# Neural-network predictions for known or invented materials (not calculations)

Calculations on K2TlAsBr6 (Fm-3m) with ML-r2SCAN+rVV10 yield a ΔE to next CB of 0.05 eV.

With ML-r2SCAN, we obtain for BaSr7Hf8O24 (Pm-3m) a ΔE to next CB of 0.00 eV.

Calculations on Zn4Sb2Te3 (P21212) with ML-r2SCAN+rVV10 yield a ΔE to next CB of 0.03 eV.

Calculations on La2Gd3Sb2S3F19 (R32) with ML-r2SCAN yield a ΔE to next CB of 0.14 eV.

Calculations on AgVF6 (C2/m) with ML-r2SCAN yield a ΔE to next CB of 0.05 eV.

With ML-r2SCAN+rVV10, we obtain for LaHfNbO5 (Pca2_1) a ΔE to next CB of 0.02 eV.

With ML-r2SCAN, we obtain for MgRh2O4 (Pnma) a ΔE to next CB of 0.04 eV.

With ML-r2SCAN+rVV10, we obtain for NaLaSe2 (R-3m) a ΔE to next CB of 1.72 eV.

With ML-r2SCAN+rVV10, we obtain for Na4LiAc6AgSe12 (C2/m) a ΔE to next CB of 0.34 eV.

Calculations on AsNS (P2_1) with ML-r2SCAN+rVV10 yield a ΔE to next CB of 0.19 eV.

With ML-r2SCAN, we obtain for SrMg3GeN4 (C2/m) a ΔE to next CB of 1.45 eV.

Calculations on YLu3N4 (P2/c) with ML-r2SCAN yield a ΔE to next CB of 0.49 eV.

With ML-r2SCAN, we obtain for Sr2Ti3O8 (C2/m) a ΔE to next CB of 0.10 eV.

With ML-r2SCAN, we obtain for CaSnO3 (I4/mcm) a ΔE to next CB of 2.68 eV.

With ML-r2SCAN, we obtain for Fr2LiAl3F12 (R-3m) a ΔE to next CB of 2.16 eV.

Calculations on Ba2Na3La2Sc2AlSe11 (C2/m) with ML-r2SCAN+rVV10 yield a ΔE to next CB of 0.29 eV.

With ML-r2SCAN+rVV10, we obtain for Cs3Rb3Na16HgSb8 (Pmm2) a ΔE to next CB of 0.29 eV.

With ML-r2SCAN, we obtain for Sr3MgGe2O8 (P-3m1) a ΔE to next CB of 1.73 eV.

With ML-r2SCAN+rVV10, we obtain for RbAg3HfO4 (P-43m) a ΔE to next CB of 2.79 eV.

Calculations on PdSeO3 (C2/m) with ML-r2SCAN+rVV10 yield a ΔE to next CB of 1.25 eV.

With ML-r2SCAN, we obtain for PbTi3O7 (I-4m2) a ΔE to next CB of 0.26 eV.

With ML-r2SCAN, we obtain for SrAg2As4O12 (P4/nbm) a ΔE to next CB of 1.37 eV.

With ML-r2SCAN, we obtain for CuMgSnVO6 (P-1) a ΔE to next CB of 0.08 eV.

With ML-r2SCAN+rVV10, we obtain for Sr2TeP2 (P63mc) a ΔE to next CB of 0.13 eV.

With ML-r2SCAN+rVV10, we obtain for K2CeCl6 (R-3) a ΔE to next CB of 0.08 eV.

Calculations on Hg3HfSe2F6 (P-3m1) with ML-r2SCAN+rVV10 yield a ΔE to next CB of 0.98 eV.

Calculations on Sr4GaON3 (Pbca) with ML-r2SCAN yield a ΔE to next CB of 0.36 eV.

Calculations on C16H18Cl2N2Zn (P2_1/m) with ML-r2SCAN+rVV10 yield a ΔE to next CB of 0.01 eV.

With ML-r2SCAN, we obtain for LiCaB9 (C2/m) a ΔE to next CB of 1.87 eV.

Calculations on EuCaTe2 (P6_3/mmc) with ML-r2SCAN+rVV10 yield a ΔE to next CB of 0.20 eV.

Calculations on Cu2Ti8O17 (P3m1) with ML-r2SCAN+U yield a ΔE to next CB of 0.05 eV.

Calculations on Cs2TaTlTe3O (P-1) with ML-r2SCAN yield a ΔE to next CB of 0.18 eV.